# Surrogate-model predictions for real and hypothetical materials (not simulated directly)

When the crystalline AgLaO2–a-Al2O3 interface is calculated with ML-DFT (r2SCAN) (remark: a learned potential made the glass; this method failed a lab check), the WF_eff is 4.01 eV. We ran ML-r2SCAN with HSE06's shift on glassy B0.36W0.29Ge0.28Ti0.07O2.11 (remark: a learned potential made the glass; this method failed a lab check) and found that its predicted Tauc bandgap E_g is 4.47 eV. When Hf2Co4TcIr3Ru (space group P4/mmm) is calculated with ML-DFT (r2SCAN), the B_0 is 234 GPa. We ran ML-DFT (r2SCAN) on amorphous Ni55B16Ta29 (remark: a learned potential made the glass; the modulus is about 15% above a fully relaxed glass's) and found that its Young's modulus (Y) is 167 GPa. We ran ML-DFT (r2SCAN) on Li2Po3O7 (space group P2_1/m, monoclinic) and found that its clamped-ion dielectric permittivity ε(∞) is 4.81. When Pnma SrTa2O6(100) on P-3m1 BaMg2P2(0001) is calculated with ML-r2SCAN+rVV10 (remark: this method failed a lab check), the interface separation energy is 0.88 J/m^2. When Fe replacing Zn in ZnZrNb2O8 (space group P2, monoclinic) is calculated with ML-r2SCAN with HSE06 band edges (remark: further charges may be stable), the donor level (+1/0) above E_v is 3.15 eV. We ran ML-DFT (r2SCAN) on Ru3Te12Al (space group P4/mmm, tetragonal) and found that its Drude plasma energy ħΩ_p is 2.46 eV.